Neural-network predictions for materials that may not exist

According to ML-hybrid DFT (HSE06), CsKLiH3 (space group P2_1/m, #11) has an estimated energy gap of 3.99 eV.